Task: estimate the ML-r2SCAN result for Al₁₁NbCa (space group I4/mmm, #139).
Answer: E_f -0.16 eV atom⁻¹

Task: estimate the ML-r2SCAN result for Re₂Ga₂VAl₂Nb (space group I4/mmm, #139).
Answer: E_f -0.30 eV atom⁻¹